# Estimates from a network trained on simulations for possibly hypothetical materials (not first-principles results)

We ran ML-r²SCAN on YNbCo2 in P63/mmc and found that its solar energy absorption of an opaque layer is 42.8 %.
We ran ML-r2SCAN with spin–orbit coupling on N11H21O2V in P-1 and found that its E_g (r2SCAN+SOC) is 1.92 eV.
When YIr₆Ge₃Ga in P6̄m2, No. 187 is calculated with ML-r²SCAN, the cohesion energy calculated with SO coupling is 5.68 eV per atom.
We ran ML-r²SCAN on TaCoAg in F4̄3m, No. 216 (absolute temperature 300 K) and found that its median lifetime of heat-carrying phonons is 10.6 ps.
We ran ML-r2SCAN+rVV10 on Na₂YbCdSb₂ in Pmc2₁, No. 26 and found that its average volume per atom is 27.2 Å^3/atom.
When Ni₂V₃Zn in Cmmm, No. 65 is calculated with ML-r²SCAN, the −ε′/ε″ (633 nm) is 0.03.
When YInO₂S in P4mm, No. 99 is calculated with ML-r²SCAN, the electron polaron effective mass is 0.358 m_0.
When Ag3Zr2F14 in P-1 is calculated with ML-r²SCAN, the elastic constant C44 is 20.7 GPa.